ML-r2SCAN meta-GGA predicts that Ca₈Ni₂Au₃ [#65] has an ω_p of 2.70 eV. ML-r²SCAN+U gives NaCaMnV₂(PO₄)₃ [#15] a predicted energy gap of 2.42 eV. ML-r²SCAN+rVV10 predicts that Li₄Hf₄TaBiF₂ [#148] has a bulk modulus B_0 of 73 GPa. ML-DFT-LDA predicts that InHf₄N₃ (101̄0) [#194] has a work function φ of 3.44 eV. ML-r2SCAN meta-GGA predicts that ZnZrO3 [Pc] has a conduction-band effective mass of 0.63 m0. ML-r2SCAN meta-GGA gives Pt₅VRh₆ [#71] a modulus of rigidity of 123 GPa. ML-r²SCAN+rVV10 predicts that Gd₅Ru₂O₁₂ [#12] has a modulus of rigidity of 71 GPa. ML-r2SCAN meta-GGA gives La₆Pd₁₃Zn₄ [#229] (remark: without LO-TO splitting) a highest optical phonon frequency at Γ of 195 cm-1. ML-r²SCAN+rVV10 predicts that Y₆Ni₅ [#139] has a predicted energy gap of 0.00 eV. ML-r2SCAN meta-GGA gives the neutral V(Nb) defect in Nb₅ZnSe [#123] (Nb-rich) an E_f of 1.47 eV. ML-r²SCAN+rVV10 predicts that 1L-PdSe₂ contacted by Mo(100) has a rigid work of separation of 5.46 J m⁻². ML-r²SCAN+rVV10 predicts that C8H10I2 [Pbcm] (at 300 K) has a lattice thermal conductivity without isotope scattering of 1.62 W m-1 K-1. ML-r2SCAN meta-GGA gives ScCu3Al2 [P6/mmm] a ΔH_f of -0.34 eV per atom. ML-HSE06 hybrid DFT predicts that rubidium hexafluorozirconate [#12] has a clamped-ion dielectric permittivity ε(∞) of 2.05. ML-r²SCAN+rVV10 gives AgMg2InSe4 [I-42m] a conduction-band effective mass of 0.183 m0. ML-r²SCAN+rVV10 gives RbAl₂HgSbSe₄ [#160] a ΔH_f of -0.82 eV per atom.